# Output of a DFT surrogate for known or invented materials (not first-principles results)

ML-HSE06 run on Sr2P2Se6 [P21/c], (011) surface, from the bulk band edges finished: ionization potential (IP) = 5.9 eV
ML-r2SCAN+U run on Ba2MnRu2O8(OH) [P21/m], (10-1) surface, from the bulk band edges finished: ionization potential (IP) = 4.5 eV
ML-r2SCAN run on CaLaAgSeS₂ (101) [Pnma], from the bulk band edges finished: ionization potential (IP) = 5.9 eV
ML-HSE06 run on Cu₂Si₃Te₂Se₂S₃ (100) [P2₁/m], from the bulk band edges finished: ionization potential (IP) = 5.5 eV
ML-HSE06 run on AgBiPdSe3 [P212121], (010) surface, from the bulk band edges finished: ionization potential (IP) = 5.7 eV
ML-HSE06 run on CsGaGeO4 [I-4], (112) surface, from the bulk band edges finished: ionization potential (IP) = 8.3 eV
ML-r2SCAN run on ZnNiGeO₄ (001) [Imma], from the bulk band edges finished: ionization potential (IP) = 6.7 eV
ML-r2SCAN run on PbScO(AsO₄) [C2/c], (010)-oriented surface, from the bulk band edges finished: ionization potential (IP) = 7.1 eV
ML-r2SCAN run on K2Y4Ag4Se9 [C2/m], (20-1) surface, from the bulk band edges finished: ionization potential (IP) = 4.1 eV
ML-r2SCAN run on CaGaAlSiN₄ (101̄1) [P3₁], from the bulk band edges finished: ionization potential (IP) = 5.0 eV
ML-HSE06 run on copper iron oxide (Cu₈Fe₂O₇) [C2], (101)-oriented surface, from the bulk band edges finished: ionization potential (IP) = 5.8 eV
ML-r2SCAN run on C5H8N2O3 [P21], (010) surface, from the bulk band edges finished: ionization potential (IP) = 6.2 eV
ML-HSE06 run on Ba₃Sc(CO₃)F₇ (001) [Cmcm], from the bulk band edges finished: ionization potential (IP) = 7.4 eV
ML-r2SCAN run on NiLa₂GeO₆ (010) [P2₁/c], from the bulk band edges finished: ionization potential (IP) = 6.1 eV
ML-r2SCAN run on Al2CS [C222], (511) surface, from the bulk band edges finished: ionization potential (IP) = 5.9 eV
ML-r2SCAN+rVV10 run on Ag₂HgGeTe₃S (111̄) [Cm], from the bulk band edges finished: ionization potential (IP) = 5.2 eV